{"formula": "interface of BiScO3 with SrHf0.25Zr0.75O3 (substrate: SrZr0.75Ge0.25O3(001))", "xc": "an ML model of a dielectric-dependent hybrid + SOC", "remark": "this method failed a lab check", "electron barrier from the first layer into the second [eV]": 1.32}
{"formula": "interface of YScO3 with CaTiO3 (substrate: KTa0.5Sb0.5O3(001))", "xc": "an ML model of a dielectric-dependent hybrid + SOC", "remark": "this method failed a lab check", "electron barrier from the first layer into the second [eV]": -2.80}
{"formula": "β-Al0.25Ga1.75O3/β-Al0.75In0.5Ga0.75O3 on β-Al0.5In0.25Ga1.25O3(010)", "xc": "an ML model of a dielectric-dependent hybrid + SOC", "remark": "this method failed a lab check", "electron barrier from the first layer into the second [eV]": -0.25}
{"formula": "interface of BaTiO3 with NaSbO3 (substrate: LaAl0.75Ga0.25O3(001))", "xc": "an ML model of a dielectric-dependent hybrid + SOC", "remark": "this method failed a lab check", "electron barrier from the first layer into the second [eV]": -0.65}
{"formula": "SrSnO3/CaSnO3 on GdScO3(001)", "xc": "an ML model of a dielectric-dependent hybrid + SOC", "remark": "this method failed a lab check", "electron barrier from the first layer into the second [eV]": 0.30}
{"formula": "LaSc0.25In0.75O3/La0.5Bi0.5LuO3 on SrTiO3(001)", "xc": "an ML model of a dielectric-dependent hybrid + SOC", "remark": "this method failed a lab check", "electron barrier from the first layer into the second [eV]": -0.99}
{"formula": "interface of Ca0.5Sr0.5SnO3 with PbTi0.5Sn0.5O3 (substrate: Ca0.5Pb0.5Zr0.5Ge0.5O3(001))", "xc": "an ML model of a dielectric-dependent hybrid + SOC", "remark": "this method failed a lab check", "electron barrier from the first layer into the second [eV]": 0.00}
{"formula": "interface of SrHfO3 with Pb0.5Ca0.5HfO3 (substrate: K0.5Ag0.5TaO3(001))", "xc": "an ML model of a dielectric-dependent hybrid + SOC", "remark": "this method failed a lab check", "electron barrier from the first layer into the second [eV]": -0.47}
{"formula": "SrSnO3/LaIn0.25Lu0.75O3 on GdScO3(001)", "xc": "an ML model of a dielectric-dependent hybrid + SOC", "remark": "this method failed a lab check", "electron barrier from the first layer into the second [eV]": 2.81}
{"formula": "interface of AgSb0.5Nb0.5O3 with KTaO3 (substrate: CaSnO3(001))", "xc": "an ML model of a dielectric-dependent hybrid + SOC", "remark": "this method failed a lab check", "electron barrier from the first layer into the second [eV]": 0.00}
{"formula": "interface of β-Al0.5In0.25Ga1.25O3 with β-AlGa0.5In0.5O3 (substrate: β-AlIn0.25Ga0.75O3(−201))", "xc": "an ML model of a dielectric-dependent hybrid + SOC", "remark": "this method failed a lab check", "electron barrier from the first layer into the second [eV]": 0.02}
{"formula": "interface of SrGeO3 with YInO3 (substrate: YScO3(001))", "xc": "an ML model of a dielectric-dependent hybrid + SOC", "remark": "this method failed a lab check", "electron barrier from the first layer into the second [eV]": 2.71}